Rough figures, taken from calculations and perturbed at random.

The lowest total energy found for defects 3.64 Å apart minus that of the nearest pair in the +1 charge state for a complex of a substitutional lithium impurity at the magnesium site and a vacancy on the oxygen sublattice in MgO (Fm-3m, #225), according to approximate r2SCAN, is 0.5 eV.
If approximate HSE06 is used for a complex of a substitutional magnesium impurity at the indium site and a substitutional selenium impurity at the phosphorus site in zinc-blende InP (F-43m, #216), the resulting E_bind (> 0 is attractive) for neutral defects is about 2.33 eV.
Applied to a complex of a substitutional carbon impurity at the oxygen site and a substitutional gallium impurity at the hafnium site in ZrHfO4 (Pc, #7, long-range-ordered alloy), approximate PBE0 gives the metastable donor level (0/+) above Ev as about 4.0 eV.
Our approximate HSE06 estimate of the E_bind (> 0 is attractive) for (S_O-S_O) (q = +4) formed from S_O (q = +2) + S_O (q = +2) for a complex of a substitutional sulfur impurity at the oxygen site and a substitutional sulfur impurity at the oxygen site in baddeleyite-type HfO2 (remark: a level of S_O–S_O may be missing) is 0.6 eV.
The approximate r2SCAN prediction for the energy barrier for three-dimensional migration of interstitial germanium (Ge_i) diffusion in garnet Al5Y3O12 (Ia-3d, #230, q = +4) (remark: r2SCAN's barrier changed by -0.59 eV from the smaller supercell to the larger, so it may not be converged in the cell's size; In r2SCAN a form with the displaced host atom further from the guest, or the host further rearranged, lies up to 0.6 eV below the lowest compact form) is 1.44 eV.
Result for diffusion of gallium-site scandium via gallium vacancies in wurtzite GaN (P63mc, #186, q = -3), approximate HSE06 level, energy barrier for migration within the (0 0 1) plane: 2.40 eV.
The short answer is that the approximate r2SCAN segregation energy relative to bulk silicon for an interstitial lithium impurity at the film-substrate interface of Si0.5Ge0.5 on Si(110) (incorporated dose: 1.19x10^14 at/cm2) (remark: the alloy is an ordered stand-in) is about -0.07 eV.
Question: For a complex of a substitutional cadmium impurity at the indium site and a substitutional magnesium impurity at the indium site in zinc-blende InP, what is the lowest total energy found for defects 5.91 Å apart minus that of the nearest pair in the -2 charge state in approximate r2SCAN? Answer: about -0.16 eV.
Checked the approximate HSE06 E_bind (> 0 is attractive) for (Ge_Zr-F_i) (q = -3) formed from Ge_Zr (q = -2) + F_i (q = -1) for a complex of a substitutional germanium impurity at the zirconium site and interstitial fluorine in monoclinic ZrO2 (P21/c, #14) (remark: Ge_Zr–F_i can rearrange into a lower defect; F_i can rearrange into a lower defect) and got -0.2 eV.
The approximate r2SCAN number for the relative energy (Si site in the 3rd Si atomic layer vs. main interface site) of Sn in place of Ge or Si at the interface of Si0.5Ge0.5 on Si(111) (1.95×10¹⁴ per cm²) (remark: the alloy is an ordered stand-in) is 0.06 eV.
